Machine-learning estimates, not calculations

HfO2 (Pca21), Be on Hf's site next to Sr on Hf's site | ML-HSE06 | association energy (positive = bound) for EF at the CBM -0.05 eV
alpha-aluminum oxide (R-3c, rhombohedral), O–Sc defect pair (O_i–Sc_Al) | surrogate HSE06 | association energy (positive = bound) for neutral pair from neutral constituents 0.6 eV